Machine-learning estimates, not calculations

## MnAs (10-10) (P6_3/mmc)/PdTe (0001) (P6_3/mmc)
surrogate r2SCAN+rVV10 results
work of separation: 1.49 J/m²

## Ir2Si (001) (Pnma)/Cu (110) (Fm-3m)
surrogate r2SCAN+rVV10 results
work of separation: 3.51 J/m²

## Ba5Nb4O15 (0001) (P-3m1)/LiCoO2 (0001) (R-3m)
surrogate r2SCAN+rVV10 results
work of separation: 2.02 J/m²

## NdZn (100) (Pm-3m)/W (111) (Pm-3n)
surrogate r2SCAN+rVV10 results
work of separation: 3.93 J/m²

## Nb3Te (100) (Pm-3n)/HfMo2 (100) (Fd-3m)
surrogate r2SCAN+rVV10 results
work of separation: 5.24 J/m²

## I4/mmm Ba2PbO4(001) on P4/mmm K2PtCl4(001)
surrogate r2SCAN+rVV10 results
work of separation: 0.39 J/m²

## Y3Ge4 (001) (Cmcm)/Rb2PtS2 (011) (Immm)
surrogate r2SCAN+rVV10 results
remark: this method failed a lab check: work of separation
work of separation: 0.59 J/m²

## Sn (101) (I4_1/amd)/TlI (010) (Cmcm)
surrogate r2SCAN+rVV10 results
remark: this method failed a lab check: work of separation
work of separation: 0.4 J/m²

## Ag (111) on a fluorite-structured CaF2 (110) substrate
surrogate r2SCAN+rVV10 results
remark: this method failed a lab check: a work of adhesion's change between two substrates
work of separation: 0.48 J/m²

## HgI2 (001) (P4_2/nmc)/PdF4 (010) (Fdd2)
surrogate r2SCAN+rVV10 results
work of separation: 0.4 J/m²

## Pm-3m TmIn3(100) on P213 FeSi(110)
surrogate r2SCAN+rVV10 results
remark: this method failed a lab check: work of separation
work of separation: 2.62 J/m²

## CoSi (110) (P2_13)/B6As (10-11) (R-3m)
surrogate r2SCAN+rVV10 results
remark: this method failed a lab check: work of separation
work of separation: 2.66 J/m²

## TiAl (001) (P4/mmm)/Zr3Ge (100) (P4_2/n)
surrogate r2SCAN+rVV10 results
work of separation: 3.75 J/m²

## B (10-11) (R-3m)/KErTe2 (10-14) (R-3m)
surrogate r2SCAN+rVV10 results
work of separation: 1.62 J/m²

## TaMoN (001) (P4/nmm)/SrS (100) (Fm-3m)
surrogate r2SCAN+rVV10 results
remark: this method failed a lab check: work of separation
work of separation: 0.87 J/m²

## Sc2O3 (110) (Ia-3)/SnSe2 (0001) (P-3m1)
surrogate r2SCAN+rVV10 results
work of separation: 0.46 J/m²